Note: every value here is a machine-learned estimate of the named method's result; none was calculated or measured. Some random noise has been added.

For a system consisting of a substitutional bismuth atom placed at the Ta2Co (relaxed from COD 1524529)-on-silicon (111) interface (remark: an idealized interface), the ML-r2SCAN interface segregation energy (lowest-energy interface site minus semiconductor bulk site) is -1.6 eV.
For Na on Ge's site next to Ru on Ge's site in diamond-cubic Ge (Fd-3m), the ML-HSE06 pair binding energy (neutral pair from neutral constituents, positive = bound) is 1.5 eV.
For the minimum segregation energy (interface minus semiconductor interior, at the most favourable site) for the TiAl2/silicon (110) interface with a single indium atom replacing Si (remark: an idealized interface), the ML-r2SCAN value is -0.9 eV.
If ML-r2SCAN is used for the silver (111)/iridium oxide (110) interface after the addition of a sheet density of 3.6e14 carbon atoms per cm² (remark: not checked against measurements), the resulting relaxed separation energy per unit area is 0.1 J/m².
Our ML-r2SCAN estimate of the minimum segregation energy (interface minus semiconductor interior, at the most favourable site) for interstitial chromium at the buried interface of Nb6C5-covered silicon (111) (remark: an idealized interface) is about -2.0 eV.
The predicted association energy (neutral defects, positive if bound) for the ruthenium–zinc complex (Ru_i–Zn_i) in cubic yttrium(III) oxide (Ia-3), using ML-HSE06, is 1.05 eV.
In this work, the dopant segregation energy (best interface site relative to the semiconductor interior, negative if the interface is preferred) for one chlorine atom in an interstitial position at the interface of germanium (100) with an overlayer of La5Si3 (remark: an idealized interface) at the ML-r2SCAN level is -4.8 eV.
In ML-HSE06, the capture energy (drop in energy on adding one neutral interstitial to the neutral cluster) associated with a complex of one vacancy and two N on adjoining lattice sites in diamond cubic Si (Fd-3m) after capturing zirconium at an interstitial site is about 3.5 eV.
The ML-r2SCAN value of the dopant segregation energy (best interface site relative to the semiconductor interior, negative if the interface is preferred) for rhodium silicide (FeSi type) on silicon (100) with beryllium on a host lattice site at the interface (remark: an idealized interface) is -1.8 eV.
The entry for Cu3Au (111) in contact with tetragonal zirconia-structured zirconia (101) across an interface containing 1.0e15 phosphorus atoms per square centimetre (remark: this method failed a lab check: a work of adhesion's change between two substrates) records the ML-r²SCAN+rVV10 work of separation after relaxation as 0.7 J/m².
Evaluating the work of adhesion (energy per area to part the interface into relaxed surfaces, leaving the impurity where the energy is lower) for the antimony (0001)/TaN-ended ditantalum nitride (-12-11) junction incorporating a sheet density of 9.8e14 nitrogen atoms per cm² (remark: not checked against measurements) with ML-r2SCAN gives about 0.2 J/m².
Based on ML-HSE06, the E_bind (positive means attraction) for neutral defects for an Ag–Fe defect pair (Ag_i–Fe_Si) in zincblende SiGe (long-range-ordered alloy) is estimated at 1.77 eV.
ML-r²SCAN+rVV10 relaxed work of separation for a film of ruthenium (0001) on C-ended ditungsten carbide (110) with an amount of titanium equivalent to 0.47 ML at the interface (remark: this method has passed no lab check, and failed one on pairs that react): 4.6 J/m².
Checked the ML-r²SCAN+rVV10 relaxed work of adhesion for nickel monoaluminide (110)/tantalum hemicarbide (01-12) with boron at a dose of 8.8e14 cm^-2 between film and substrate (remark: this method has passed no lab check, and failed one on pairs that react) and got 3.90 J/m².
The table lists the ML-HSE06 binding energy (positive if they attract) (between neutral defects) for the S–Sc complex (S(O)–Sc(i)) in A-La2O3 as about 0.0 eV.
Based on ML-HSE06, the complex binding energy (neutral defects, positive = bound) for a complex of interstitial Nb and vanadium substituting for Sn in α-tin monoxide is estimated at 0.2 eV.
System: HfSn on silicon (100) with an extra molybdenum atom between lattice sites at the interface (remark: an idealized interface); functional: ML-r2SCAN; segregation energy (energy change on moving the dopant from inside the semiconductor to its most stable interface site): about -2.7 eV.
